# Surrogate-model predictions for known or invented materials

Ca4Be3AlInNi in No. 99 was studied in ML-r2SCAN meta-GGA, where its E_coh equals 3.2 eV per atom.

BaCaYScIn4 in No. 216 was studied in ML-r2SCAN meta-GGA, where its E_coh equals 3.2 eV per atom.

Within ML-r2SCAN meta-GGA, Ag3NiTi4 in No. 139 is found to have an E_coh of 4.0 eV per atom.

Be2HfSn in No. 225 was studied in ML-r2SCAN+rVV10, where its E_coh equals 4.4 eV per atom.

Within ML-r2SCAN meta-GGA, Ti3V5Mo2Pd2Pt3 in No. 164 is found to have an E_coh of 5.4 eV per atom.

Within ML-r2SCAN+rVV10, Cs8Li16PdV7Se32 in No. 8 is found to have an E_coh of 3.6 eV per atom.

Within ML-r2SCAN meta-GGA, Sr3YNi2Pb12 in No. 38 is found to have an E_coh of 3.2 eV per atom.

Within ML-r2SCAN meta-GGA, V2FeC2 in No. 139 is found to have an E_coh of 6.2 eV per atom.

Be3In2SeS5 in No. 146 was studied in ML-r2SCAN meta-GGA, where its E_coh equals 4.0 eV per atom.

Within ML-r2SCAN+rVV10, Ba2Ge2Bi in No. 65 is found to have an E_coh of 3.8 eV per atom.

Within ML-r2SCAN meta-GGA, Ta4IrCu3 in Pmm2 is found to have an E_coh of 6.4 eV per atom.

(CVS3Br)(AsF6) in P-1 was studied in ML-r2SCAN+rVV10, where its E_coh equals 4.1 eV per atom.